ML-DD-RSH-CAM gives a Mg atom occupying a Cu lattice site (Mg_Cu) in AgCu₂PSe₄ (I4̄2m, No. 121) (remark: further charges may be stable) a charge-state transition level (+/0) referenced to the VBM of 1.52 eV.